Estimates from a network trained on simulations for known or invented materials (not first-principles results):

Compound & Symmetry & Functional & Bulk modulus B0 [GPa] \\
\hline
InCu2AsS4 & I-4m2 & ML-r²SCAN & 72 \\
Th5CoSb3 & P63/mcm & ML-r²SCAN+rVV10 & 91 \\
Sr2In2Si3O10S & Pca21 & ML-r²SCAN & 95 \\
AgW6ReSe16 & R32 & ML-r²SCAN+rVV10 & 43 \\
Ca6Al5Zn13Ir6Pd10 & P1 & ML-r²SCAN & 110 \\
CsHf6Zr3N12 & P-31m & ML-r²SCAN & 70 \\
TiNb14Pt & Cmmm & ML-r²SCAN & 180 \\
Ga4WRu3 & Pmmm & ML-r²SCAN & 220 \\